- non-crystalline SiZrCaBOxNy (Si:Zr:Ca:B = 76:10:8:6, O:N = 23:77): ML-r2SCAN+rVV10 (remark: a learned potential made the glass) Young's modulus E 178 GPa
- amorphous Si15Te31S54: ML-r2SCAN+rVV10 (remark: a learned potential made the glass) Young's modulus E 15 GPa